Machine-learning estimates for materials that may not exist.

Formula, Symmetry, System, Method, Result
ordered Hf0.25Ti0.75Zn2SeS3, P-1, temperature: 300 K, ML-r2SCAN meta-GGA, median lifetime of the phonons responsible for heat conduction 33.9 ps
ScSbSi2O8, I-4m2, temperature: 300 K, ML-r2SCAN meta-GGA, anharmonic phonon linewidth as a percentage of phonon frequency (weighted by heat capacity) 1.00